Surrogate-model predictions

Within ML-r2SCAN+rVV10, Im-3m Li(110) on Cmcm YGe(001) is found to have a W_sep of 1.4 J m-2.

Fm-3m ZrN(100) on I-4 Zr3Te(100) was studied in ML-r2SCAN+rVV10, where its W_sep equals 2.2 J m-2.

Sr(0001) deposited on hexagonal ZnS(0001)B was studied in ML-r2SCAN+rVV10 (remark: this method failed a lab check: work of separation), where its W_sep equals 1.7 J m-2.

CuAl2(101) deposited on Ca4Bi2O(001) was studied in ML-r2SCAN+rVV10 (remark: this method failed a lab check: work of separation), where its W_sep equals 1 J m-2.

Within ML-r2SCAN+rVV10, P-3m1 SrZn2As2(0001) on P-3m1 CaCd2P2(0001) is found to have a W_sep of 1.3 J m-2.

Within ML-r2SCAN+rVV10, Bi(01-12) deposited on Ni(111) is found to have a W_sep of 2.5 J m-2.

Within ML-r2SCAN+rVV10, Pa(110) deposited on MnGa(001) is found to have a W_sep of 3.8 J m-2.

Within ML-r2SCAN+rVV10, Os(0001) deposited on LaRh2(111) is found to have a W_sep of 3.6 J m-2.

Within ML-r2SCAN+rVV10, an Os(0001)/LiTaO3(11−20) (lithium niobate type) stack (remark: this method failed a lab check: a work of adhesion's change between two substrates) is found to have a W_sep of 1.6 J m-2.

Within ML-r2SCAN+rVV10, SrSn(010) deposited on PdHg(101) is found to have a W_sep of 1.3 J m-2.

Within ML-r2SCAN+rVV10, InPS4(100) deposited on CaAl4O7(100) is found to have a W_sep of 0.4 J m-2.

Within ML-r2SCAN+rVV10, VB2(10-11) deposited on MoSi2(110) is found to have a W_sep of 3.4 J m-2.

Within ML-r2SCAN+rVV10, MgAg(110) deposited on Ni2Si(100) is found to have a W_sep of 2.6 J m-2.

Within ML-r2SCAN+rVV10, a RuAl(110)/MoSi2(110) (molybdenum disilicide type) stack (remark: this method has passed no lab check, and failed one on pairs that react) is found to have a W_sep of 4.5 J m-2.

Al(100) deposited on AgCoO2(0001) was studied in ML-r2SCAN+rVV10 (remark: this method failed a lab check: work of separation), where its W_sep equals 2.4 J m-2.

YIr2(100) deposited on Si3Ge(112) [diamond structure (110)] was studied in ML-r2SCAN+rVV10 (remark: this method failed a lab check: work of separation), where its W_sep equals 3.9 J m-2.